Estimated by a model fitted to DFT

o-HfO2 (Pca21), N occupying one O site directly beside the O vacancy | ML-predicted HSE06 (remark: shallow levels aren't counted) | transition level below conduction band (+1/0): 2 eV